- monoclinic KTi2O3N2H3 (space group P21/m, monoclinic): ML-r2SCAN meta-GGA highest long-wavelength LO phonon frequency ω_LO 3778 cm⁻¹
- tetragonal niobium tantalum silicide (Nb4TaSi3) (space group I4/mcm, tetragonal): ML-r2SCAN meta-GGA optical reflectivity R at 650 nm 55.3 %
- tetragonal Cs4GaSbCl12 (space group P4/mmm, tetragonal): ML-r2SCAN+rVV10 shifted to the HSE06 gap index of refraction along c at a wavelength of 589 nm 1.87
- monoclinic CdMgVO4F (space group C2/c, monoclinic): ML-r2SCAN meta-GGA predicted volume deformation potential of the band gap a_V -0.55 eV
- triclinic Cr4O7F (space group P1, triclinic): ML-r2SCAN+U net magnetization 0.836 T
- monoclinic Ca4AsBr5 (space group C2/m, monoclinic): ML-r2SCAN with spin–orbit coupling CB spin-splitting coefficient α 0.0000 eV Å
- cubic calcium lanthanum oxide (CaLa2O4) (space group Fd-3m, cubic): ML-r2SCAN meta-GGA mean LO phonon frequency ω_LO 61.8 meV
- monoclinic ruthenium bismuth phosphide (RuBiP) (space group P21/c, monoclinic): ML-r2SCAN meta-GGA Im ε_inter at ħω = 0.5 eV 39.9